Surrogate-model predictions

Si2N2O, Te interstitial with charge +2, orthorhombic | ML-HSE06 | diffusion barrier: 1.05 eV
TiO2, Y_i carrying total charge +3, rutile | ML-HSE06 | migration enthalpy: 1.48 eV
3C-SiC, Ti on the Si site paired with a Si vacancy [+1] | estimated HSE06 | rate-limiting migration barrier: 5.99 eV
diamond, Cr interstitial, q = 0 | ML-r2SCAN | activation energy for migration: 2.64 eV
Ge [Fd-3m], vanadium migration by the interstitial mechanism, diamond-cubic, charge +3 | ML-DFT-r2SCAN | migration barrier: 0.96 eV
quartz-type GeO2, interstitial Lu atoms in the +1 charge state | estimated r2SCAN | migration enthalpy: 0.92 eV
TiSi2 [Fddd], B_Ti with a neighbouring V_Ti, C54 | ML-estimated r2SCAN | long-range migration barrier: 3.21 eV
hexagonal La2O3, Co on interstitial sites in charge state +2 | estimated HSE06 | rate-limiting migration barrier: 1.04 eV
CaF2 [Fm-3m], vacancy-mediated Nb_Ca (V_Ca partner) with charge -1, fluorite-type | ML-estimated HSE06 | migration energy: 2.58 eV
ZrO2, Sn atom at an interstitial site carrying total charge +4, tetragonal | ML-estimated r2SCAN | activation energy for migration: 2.62 eV
ZnTe, As substituting Zn and migrating via a Zn vacancy, q = -1, zinc-blende | ML-r2SCAN | migration barrier: 1.75 eV
YOF [R-3m], S migration by the interstitial mechanism, rhombohedral, charge -2 | estimated HSE06 | kinetic barrier to long-range diffusion: 1.56 eV